# Properties predicted by machine learning for materials that may not exist (not first-principles results)

ML-r²SCAN+rVV10 predicts that amorphous Ga₀.₁₉Ge₀.₄₅Se₀.₃₆ (remark: a learned potential made the glass) has a Young's modulus of 55 GPa.
ML-DFT-r2SCAN gives WCaO₄ (space group #75) an electronic permittivity by r2SCAN of 3.7.
ML-r²SCAN+rVV10 gives Sr-terminated orthorhombic perovskite-structured SrHfO₃(010) covered by Ba(110) (remark: this method failed a lab check) a work of separation of 0.9 J/m².
ML-r²SCAN+rVV10 predicts that Cu(001) on Zr-ended ZrB2(0001) (aluminium diboride structure) (remark: this method failed a lab check) has a work of separation of 4.1 J/m².
ML-r²SCAN+rVV10 predicts that the (013) surface of GeS₂ (space group #71) has an ionization energy of 6.3 eV.
ML-DFT-r2SCAN gives CeMgGe (space group Pnma) a bulk modulus of 56 GPa.
ML-r²SCAN+rVV10 gives the HfO₂ homobilayer (remark: this method failed a lab check) a work of separation of 0.43 J/m².
an ML model of a learned potential gives amorphous GeAlOxNy (Ge:Al = 50:50, O:N = 94:6) a density of 3.4 g/cm³.
ML-r²SCAN+rVV10 gives the (121) surface of Ag₁₀Ge₃S₁₁ (space group #2) an ionization energy of 5.7 eV.
ML-r²SCAN+rVV10 gives Fm-3m Al(111) on C2/c BiO2(100) (remark: this method failed a lab check) a work of separation of 3.2 J/m².
ML-DFT-r2SCAN gives amorphous Si₀.₃₆Ta₀.₂₉Al₀.₂₄Y₀.₁₁O₁.₉₇ (remark: a learned potential made the glass) a formation energy of -3.1 eV/atom.
ML-DFT-r2SCAN predicts that the (401) surface of Sn₇In₁₅Mg₉BiN₃₂ (space group #8) (from the bulk band edges) has an ionization energy of 5.3 eV.